The following values are all machine-learning estimates of the named functional's results, rather than calculations or measurements. Some random noise has been added.

For reference, the ML-predicted HSE06 binding energy (separated minus paired, all defects neutral) for the Co_i defect next to substitutional C on the O site in bixbyite Sc2O3 is about 4.8 eV.
For the defect-pair binding energy (all species neutral, positive for attraction) of Sc at an interstitial site and interstitial Mn side by side in bulk 2H-WS2, ML-predicted HSE06 yields about 0.6 eV.
Next is one N atom in an interstitial position adjacent to Ta substituting for Al in Al2O3 (R-3c), where ML-predicted HSE06 puts the binding energy (neutral pair relative to its separate neutral parts, positive if bound) at 6.5 eV.
Our ML-predicted HSE06 estimate of the defect-defect binding energy for substitutional Ge as a nearest neighbour of an interstitial F atom in diamond (remark: all defects neutral) is 1.2 eV.
The ML-predicted HSE06 result for the complex binding energy (sum of the two neutral formation energies minus that of the neutral pair) of one Mo atom in an interstitial position next to one Cl atom in place of a host N atom in AlN is 0.48 eV.
